Formula  Space group  System  Theory  Remark  Result
GaAs/In0.125Al0.6875Ga0.1875P on InP(001)  -  -  ML-HSE06 with spin–orbit coupling  this method failed a lab check  conduction band offset ΔE_c (positive if lower in GaAs) 0.18 eV
CaY2HfSe6  Imma, orthorhombic  -  ML-r2SCAN meta-GGA  -  bulk modulus 47.0 GPa
Ti2CuGe  P21/m, monoclinic  Cu and Ge on each other's sites, charge: 0  ML-r2SCAN meta-GGA  -  antisite pair formation energy (nearby sites) 0.37 eV
ordered MgHf0.125Ti0.875O3  P21/c, monoclinic  Mg vacancy migration, ion charge: 2, path: the easiest  ML-HSE06 on a learned potential's paths  -  migration energy barrier 1.63 eV
AlAsSeS3  P1, triclinic  -  ML-r²SCAN+rVV10  -  hole mass 1.19 m₀
ordered K0.5Rb0.5Li3SiS4  P-1, triclinic  -  ML-r²SCAN+rVV10, without spin-orbit coupling, averaged at 300 K, over all directions  -  average effective mass of holes 2.88 m₀
Fr4KCu3F12  I4/mmm, tetragonal  -  ML-r2SCAN meta-GGA  -  electron effective mass m* 1.80 m₀
a-Al0.68Sn0.28P0.04O1.68  -  -  ML-r²SCAN+rVV10  a learned potential made the glass  mass density 4.36 g/cm³
CaC2O2P2  R3c, rhombohedral  -  ML-r2SCAN meta-GGA  -  electron effective mass m* 2.22 m₀
ScYSbP  P2/m, monoclinic  -  ML-r²SCAN+rVV10  -  predicted band gap 0.00 eV
Zr3In on β-Ga2O3(001)  -  -  ML-r²SCAN with HSE06 band edges  this method failed a lab check  electron injection barrier -0.09 eV
tetragonal Ba2ZnN2 (101)/tetragonal FeGa3 (001) stack, fit 3  -  -  ML-r²SCAN+rVV10 with HSE06 band edges  -  valence band offset ΔE_v (positive if lower in FeGa3) -0.44 eV